Surrogate-model predictions

formula & case & functional & remark & result \\
\hline
alpha-Al2O3 & complex of carbon at an oxygen site and lithium at an aluminum site & estimated HSE06 & shallow levels aren't counted & transition level above valence band (-2/-3) 5.17 eV \\
ZrO2 & mobile interstitial Cu in the 0 charge state, tetragonal & estimated r2SCAN & - & energy barrier for diffusion (excluding formation) 1.42 eV \\
HfO2 & diffusing Ni interstitials [+3], monoclinic & estimated HSE06 & - & diffusion barrier 3.47 eV \\
4H-SiC & Ti_Si substitutional defect as a nearest neighbour of In occupying one C site & estimated HSE06 & - & charge-conserving binding energy for In_C(+2) + Ti_Si(0) → In_C–Ti_Si(+2) 0.85 eV \\